compound	method	remark	Young modulus [GPa]
amorphous Ta49Mg38Al7Zr6 oxide	ML-r2SCAN+rVV10	a learned potential made the glass	112